A fitted model's guesses for known or invented materials (not calculations).

Task: estimate the ML-HSE06 hybrid DFT result for LaAuO<sub>2</sub> (R-3m, No. 166) (remark: without LO-TO splitting).
Answer: top zone-centre optical mode 646 1/cm

Task: estimate the ML-r2SCAN meta-GGA result for Ca<sub>7</sub>Fe<sub>3</sub>Cl<sub>2</sub>O<sub>2</sub>F<sub>20</sub> (P312, No. 149) (remark: without LO-TO splitting).
Answer: top zone-centre optical mode 746 1/cm